About these data: all values are estimated by a machine-learned model of the named method and are neither calculated nor measured. Some random noise has been added.

Going by estimated r²SCAN, the bulk-to-interface transfer energy (dopant energy at the best interface site minus that in the semiconductor) for the Yb (fcc)/SiGe(110) heterointerface hosting an interstitial zirconium atom (remark: an idealized interface) should be -1.1 eV.
For reference, the estimated r²SCAN bulk-to-interface segregation energy for an interstitial boron atom at the interface of Nb5Si3 on Ge(111) (remark: an idealized interface) is -2.42 eV.
If estimated r²SCAN is used for the HfW2/Si(110) heterointerface hosting substitutional aluminum (remark: an idealized interface), the resulting best-site segregation energy is -1.8 eV.
The short answer is that the estimated r²SCAN dopant segregation energy (positive if the dopant prefers the semiconductor interior to every interface site) for magnesium substituting for Si at the junction of ZrVSi and Si(001) (remark: an idealized interface) is about -1.6 eV.
Density functional theory with estimated r²SCAN puts the dopant segregation energy (positive if the dopant prefers the semiconductor interior to every interface site) for a single phosphorus atom replacing Si located at the SiGe(110)/LaSn3 (relaxed from COD 5910073) boundary (remark: an idealized interface) at about -1.8 eV.
We report the estimated r²SCAN segregation energy per atom (most stable interface position minus a position inside the semiconductor) for one boron atom in place of a host Ge atom at the buried interface of Nb3Ge (A15)-covered Ge(111) (remark: an idealized interface) as -1.4 eV.
Turning to the copper interstitial sitting between the a-Ga0.9Al0.1O1.5 film and the Si(001) surface (remark: an idealized interface; a learned potential made the glass), the estimated r²SCAN segregation energy (energy change on moving the dopant from inside the semiconductor to its most stable interface site) amounts to -0.2 eV.
For the Zn_i defect at the interface that SiGe(110) forms with V3Ge (relaxed from COD 1538974) (remark: an idealized interface), we find the estimated r²SCAN segregation energy per atom (most stable interface position minus a position inside the semiconductor) to be -2.0 eV.
Question: For sulfur on a host lattice site at the Si(001) face beneath a layer of Co (hcp) (remark: an idealized interface), what is the interfacial segregation energy in estimated r²SCAN? Answer: -2.2 eV.
The interfacial segregation energy (energy at the preferred interface site, taking the semiconductor interior as zero) for a single copper interstitial at the boundary between Si(110) and a film of ScAg (remark: an idealized interface), according to estimated r²SCAN, is -1.9 eV.
What does estimated r²SCAN give for the segregation energy per dopant atom of one carbon atom in place of a host Si atom at the boundary between SiGe(110) and a film of YPb2 (remark: an idealized interface)? -0.8 eV.
With exchange and correlation described by estimated r²SCAN, the interfacial segregation energy for tantalum at an interstitial site at the interface of Ni3Si on Ge(001) (remark: an idealized interface) is -3.62 eV.
Result for a single carbon atom replacing Si at the buried interface of Sr-covered Si(001) (remark: an idealized interface), estimated r²SCAN level, segregation energy per atom (most stable interface position minus a position inside the semiconductor): -0.76 eV.
